Task: estimate the ML-DFT (r2SCAN) result for a neutral P vacancy in AlGe2P in Pmm2 (P-rich).
Answer: defect formation enthalpy ΔHf 3.51 eV

Task: estimate the ML-DFT (r2SCAN) result for a neutral W vacancy in W2C in Fd-3m (W-rich).
Answer: defect formation enthalpy ΔHf 1.49 eV

Task: estimate the ML-DFT (r2SCAN) result for a neutral La vacancy in hexagonal LaNbSn₃ in P6₃/mmc (La-rich growth conditions).
Answer: defect formation enthalpy ΔHf 3.39 eV

Task: estimate the ML-DFT (r2SCAN) result for a neutral vanadium vacancy in hexagonal Ta₂CaV₃ in P6₃/mmc (V-rich growth conditions).
Answer: defect formation enthalpy ΔHf 1.90 eV

Task: estimate the ML-r²SCAN+rVV10 result for a neutral Si vacancy in trigonal Ca₃Si₂As₄ in P31c (Si-rich growth conditions).
Answer: defect formation enthalpy ΔHf 2.15 eV

Q: What does ML-DFT (r2SCAN) give for a neutral Nb vacancy in Nb6In4Co5 in Cmmm (Nb-rich)?
A: The defect formation enthalpy ΔHf is 1.67 eV.

Task: estimate the ML-r²SCAN+U result for a neutral Mn vacancy in La3Mn2Ta3O14 in R-3m (Mn-rich).
Answer: defect formation enthalpy ΔHf 3.27 eV

Q: What does ML-DFT (r2SCAN) give for a neutral Pt vacancy in Sc2Mg2Pt2AuZn in P-4m2 (Pt-rich)?
A: The defect formation enthalpy ΔHf is 2.43 eV.

Q: What does ML-r²SCAN+rVV10 give for a neutral Se vacancy in tetragonal CdZnSe₂ in I-42d (Se-rich growth conditions)?
A: The defect formation enthalpy ΔHf is 3.15 eV.

Q: What does ML-DFT (r2SCAN) give for a neutral Sn vacancy in orthorhombic YCo₂Sn in Pmma (Sn-rich growth conditions)?
A: The defect formation enthalpy ΔHf is 1.93 eV.

Q: What does ML-DFT (r2SCAN) give for a neutral S vacancy in HfZrS3 in C2/m (S-rich)?
A: The defect formation enthalpy ΔHf is 4.03 eV.

Task: estimate the ML-DFT (r2SCAN) result for a neutral Ga vacancy in hexagonal LaZnGa in P-62m (Ga-rich growth conditions).
Answer: defect formation enthalpy ΔHf 1.96 eV

Task: estimate the ML-DFT (r2SCAN) result for a neutral Ba vacancy in cubic BaZnGa in P2₁3 (Ba-rich growth conditions).
Answer: defect formation enthalpy ΔHf 2.51 eV

Task: estimate the ML-DFT (r2SCAN) result for a neutral Ga vacancy in tetragonal Co₂MnGa in I4mm (Ga-rich growth conditions).
Answer: defect formation enthalpy ΔHf 2.55 eV

Q: What does ML-DFT (PBEsol) give for a neutral Ni vacancy in tetragonal MgNi₂Co in I4/mmm (Ni-rich growth conditions)?
A: The defect formation enthalpy ΔHf is 1.10 eV.

Task: estimate the ML-DFT (r2SCAN) result for a neutral Sr vacancy in SrPt2CuAl in I-4m2 (Sr-rich).
Answer: defect formation enthalpy ΔHf 3.66 eV